Predictions of a model fitted to DFT for possibly hypothetical materials.

[ML-r2SCAN+rVV10] bilayer TaSe3 (remark: this method failed a lab check): separation energy per unit area = 0.38 J/m2
[ML-r2SCAN+rVV10] SiNI₂ bilayer (remark: this method failed a lab check): separation energy per unit area = 0.19 J/m2
[ML-r2SCAN+rVV10] NbNi₂Te₂ bilayer (remark: this method failed a lab check): separation energy per unit area = 0.38 J/m2
[ML-r2SCAN+rVV10] bilayer AgBiP2Se6 (remark: this method failed a lab check): separation energy per unit area = 0.26 J/m2
[ML-r2SCAN+rVV10] bilayer NbTe3 (remark: this method failed a lab check): separation energy per unit area = 0.41 J/m2
[ML-r2SCAN+rVV10] bilayer Nb2GeTe6 (remark: this method failed a lab check): separation energy per unit area = 0.35 J/m2
[ML-r2SCAN+rVV10] La₂PI₂ bilayer (remark: this method failed a lab check): separation energy per unit area = 0.21 J/m2
[ML-r2SCAN+rVV10] bilayer ThGeS (remark: this method failed a lab check): separation energy per unit area = 0.38 J/m2
[ML-r2SCAN+rVV10] VI₂ bilayer (remark: this method failed a lab check): separation energy per unit area = 0.21 J/m2
[ML-r2SCAN+rVV10] MoSe₂I₂ bilayer (remark: this method failed a lab check): separation energy per unit area = 0.24 J/m2
[ML-r2SCAN+rVV10] Th₂PTe₂ bilayer (remark: this method failed a lab check): separation energy per unit area = 0.27 J/m2
[ML-r2SCAN+rVV10] bilayer CuC2S2O6F6 (remark: this method failed a lab check): separation energy per unit area = 0.16 J/m2
[ML-r2SCAN+rVV10] NbRuS₄ bilayer (remark: this method failed a lab check): separation energy per unit area = 0.37 J/m2
[ML-r2SCAN+rVV10] bilayer CdTeO3(H2O) (remark: this method failed a lab check): separation energy per unit area = 0.35 J/m2
[ML-r2SCAN+rVV10] bilayer SbAsO4 (remark: this method failed a lab check): separation energy per unit area = 0.44 J/m2
[ML-r2SCAN+rVV10] WTe₂ bilayer (remark: this method failed a lab check): separation energy per unit area = 0.34 J/m2
[ML-r2SCAN+rVV10] bilayer HfAsI (remark: this method failed a lab check): separation energy per unit area = 0.28 J/m2
[ML-r2SCAN+rVV10] Ir₃Te₄ bilayer (remark: this method failed a lab check): separation energy per unit area = 0.70 J/m2
[ML-r2SCAN+rVV10] Pd₅AlI₂ bilayer (remark: this method failed a lab check): separation energy per unit area = 0.39 J/m2
[ML-r2SCAN+rVV10] CrSBr bilayer (remark: this method failed a lab check): separation energy per unit area = 0.24 J/m2
[ML-r2SCAN+rVV10] bilayer VSe2Br2 (remark: this method failed a lab check): separation energy per unit area = 0.23 J/m2
[ML-r2SCAN+rVV10] PtI₄ bilayer (remark: this method failed a lab check): separation energy per unit area = 0.27 J/m2
[ML-r2SCAN+rVV10] HfGaS₃ bilayer (remark: this method failed a lab check): separation energy per unit area = 0.27 J/m2
[ML-r2SCAN+rVV10] Nb₃SiTe₆ bilayer (remark: this method failed a lab check): separation energy per unit area = 0.36 J/m2